# ML estimates (not simulated directly)

formula	symmetry	functional	remark	result
Sr4EuReIr3O15	I23	ML-r2SCAN meta-GGA	without LO-TO splitting	highest Γ-point phonon frequency 778 1/cm
a-Si24.9Na11B3.6O60.6	-	ML-r2SCAN meta-GGA	a learned potential made the glass	dielectric constant κ (static) 5.08